Estimates, from a fitted model

ML-estimated volume per atom [Å³ per atom]
AgH9IN2Si6, 15.61
Ag3Cu4S4, 17.50
CeCdGe0.01Au0.99, 24.1
Ag3As, 17.70
O2SeY2, 17.14
In0.99CuFe0.01Mo2O8 (#15), 11.52
Cl3Eu3GeLiO4, 18.51
Fe0.8Cr1.2PO5, 11.14
Ca2P0.15N0.85 (#166), 24.9
Al2CCeCr2, 15.11
Cs2Ti0.14Sn0.86Br6, 35.7
MnTa3.8Nb0.2S8, 18.33
B2BaH14O7V3, 9.14
Ta0.92Cr0.08BiO4, 13.65
NdO8Rb3V2, 17.87
I3Pb2SbSe2 (#63), 34.2